Estimates, from a fitted model

For each compound: ML-estimated indentation hardness [HV]; ML-estimated heat of formation [eV/atom]; ML-estimated isotropic shear modulus [gigapascals]
Zr-Ti compound Zr0.12Ti0.88: 248 -0.05 43.0
nickel neodymium boride Ni3NdB: 634 -0.45 57
Os-Ru compound Os0.96Ru0.04: 593 -0.03 269
LiLuO2 (space group P21/c): 651 -3.2 61
Br6CuGe2: 97 -0.64 6.9
niobium germanide Nb3Ge2: 935 -0.51 100
Mn-Co-Zn-Pd compound MnCoZnPd: 383 -0.29 49.6
orthorhombic Gd-Mn-Ga compound GdMnGa4 (space group Pbam, no. 55): 404 -0.45 54
LuMn2Sb2: 302 -0.51 29.9
tantalum nickel carbide Ta0.91Ni0.09C: 2494 -0.64 184
gadolinium yttrium oxide Gd0.0335Y0.6365O2: 562 -2.6 47.9
rhombohedral Pr2Fe17Ge0.0531C1.7169 (space group R-3m, no. 166): 711 -0.06 63
titanium vanadium carbide Ti0.43V0.57C: 3459 -0.75 205
copper beryllium sulfide CuBeS2: 323 -0.71 33.8
Ho-Pt-Au compound HoPt4Au: 485 -0.64 77
Ni-Pd-Fe-Cr compound Ni0.36Pd0.04Fe0.4Cr0.2: 214 -0.05 74